Estimates, from a fitted model

ML-estimated band gap [eV]
PtBr₄, 1.27
Na₀.₃₁Cs₀.₆₉Tl₂PS₄, 2.62
Bi₂MgO₄, 2.84
Cd₀.₅₁Zn₀.₄₉Se, 2.08
H₂TiTeO₆, 3.44
CuGaSe₀.₂S₀.₈Te, 1.69
Mg₁₀Ge₁₆B₆O₅₁, 5.67
ZnC₂Sb₂, 1.23
HgAg₂SiSe₄, 1.55
O14Pb2Ru6Te, 0.72
Ge₀.₉₉Pb₀.₀₁Si₂N₄, 4.54
MoMnEuBaO₆ (Fm-3m), 1.24
AsGa₀.₀₄In₀.₉₆, 0.44
In₂BaCu₂S₅, 1.95
SnLaAgS₄, 1.94
La₀.₈Y₀.₂LiTeO, 2.80
Cs₄Hg₀.₈Ca₀.₂Se₄HO₀.₅, 1.74
O₄H₁₉Cs₁₉Hg₇N₄Se₁₉, 1.81
Al₀.₅₃Ga₀.₄₇N (P6₃mc), 4.60
Gd2SrTiS6, 1.06
Ba₀.₂Sr₀.₈In₂As₂, 0.35
Sn0.02Ba0.98La2Te4, 1.41
CaCo0.1Cu1.9O3, 1.16
Tb₂PH₂I (P-3m1), 1.92